Estimates, from a fitted model

# ML-estimated volume per atom [Å³]; ML-estimated T_m [K]
GdCuTeO: 18.84, 1700
SnAg$_4$Sb$_2$: 21.8, 756
Ho$_3$Si$_3$S$_{10}$F: 21.3, 1384
Fe$_{10}$Cu$_2$Bi$_7$IO$_{27}$: 13.37, 1347
Sr$_4$In$_6$O$_{13}$: 14.07, 1957
BaSr$_{0.3}$Ca$_{0.7}$C$_2$O$_6$: 13.43, 1323
Ti$_2$Fe$_6$Cu$_9$O$_{22}$: 10.80, 1422
MnTl$_2$ICl$_5$: 28.4, 656